# Estimates from a network trained on simulations

## CsTaO3 (No. 165)
ML-r²SCAN results
high-frequency dielectric constant: 3.45

## MgAlO(BO3) (No. 26)
ML-HSE results
high-frequency dielectric constant: 2.79

## Ge2BC2P (No. 36)
ML-r²SCAN results
r2SCAN high-frequency relative permittivity: 8.8

## In2SiSe3 (No. 2)
ML-HSE results
high-frequency dielectric constant: 9.3

## TlCuPaP3 (No. 63)
ML-HSE results
high-frequency dielectric constant: 15.5

## CaYNaTe2Se (No. 63)
ML-r2SCAN and r2SCAN+rVV10 results
high-frequency dielectric constant: 6.61

## KYHf3CN4 (No. 166)
ML-HSE results
high-frequency dielectric constant: 7.72

## AgAlS2 (No. 122)
ML-HSEsol results
high-frequency dielectric constant: 5.05